Output of a DFT surrogate for real and hypothetical materials (not simulated directly)

We ran ML-HSE06 on Mg on Se's site in MgSe (space group F-43m) (remark: further charges may be stable) and found that its (0/-) level's depth below the conduction band minimum is 0.16 eV.

We ran ML-HSE06 on an In_O center in Ca2(S2O5)(SO3) (space group P-1) (remark: further charges may be stable) and found that its (0/-) level's depth below the conduction band minimum is 1.89 eV.

We ran ML-HSE06 on a V_P center in PDyS4 (space group P4/nbm) (remark: further charges may be stable; 4f levels left out) and found that its (0/-) level's depth below the conduction band minimum is 1.29 eV.

We ran ML-r²SCAN with HSE06 band edges on a V_Ru center in Tl2Ru(IO3)6 (space group I-4) (remark: further charges may be stable) and found that its (0/-) level's depth below the conduction band minimum is 1.52 eV.